According to ML-r2SCAN+rVV10, orthorhombic BrCaHgSb (Pmma) has an electron effective mass of 0.26 m₀.
At the ML-r2SCAN+rVV10 level, triclinic AlCa<sub>2</sub>F<sub>15</sub>GePbSi (P-1) shows an electron effective mass of 2.0 m₀.